Estimated by a model fitted to DFT

Within estimated r2SCAN+rVV10, V6Si5 (011)/TlBiS2 (01-12) (remark: this method failed a lab check: work of separation) is found to have a work of separation of 1.67 J/m². W2B (101)/ScSi (010) was studied in estimated r2SCAN+rVV10, where its work of separation equals 3.83 J/m². Within estimated r2SCAN+rVV10, KI (100)/SrMoO4 (001) is found to have a work of separation of 0.26 J/m². Zr5Te4 (110)/Bi2TeO6 (010) was studied in estimated r2SCAN+rVV10 (remark: this method failed a lab check: work of separation), where its work of separation equals 2.3 J/m². MgAl2C2 (10-11)/RbNdS2 (10-11) was studied in estimated r2SCAN+rVV10, where its work of separation equals 0.48 J/m². NbRh3 (111)/AlAsO4 (0001) was studied in estimated r2SCAN+rVV10 (remark: this method failed a lab check: work of separation), where its work of separation equals 1.95 J/m². Ti5Se4 (100)/Sr2Sn (101) was studied in estimated r2SCAN+rVV10 (remark: this method failed a lab check: work of separation), where its work of separation equals 0.88 J/m². Cr3C2 (001)/Pr (0001) was studied in estimated r2SCAN+rVV10, where its work of separation equals 3.29 J/m². SrTa2O6 (100)/NdGaO3 (001) was studied in estimated r2SCAN+rVV10, where its work of separation equals 2.62 J/m². TaS3 (10-1)/CeO2 (111) was studied in estimated r2SCAN+rVV10 (remark: this method failed a lab check: work of separation), where its work of separation equals 0.35 J/m². IrGe4 (0001)/TbHg (111) was studied in estimated r2SCAN+rVV10, where its work of separation equals 2.87 J/m². Pd7Se4 (100)/YIr2 (100) was studied in estimated r2SCAN+rVV10, where its work of separation equals 3.47 J/m².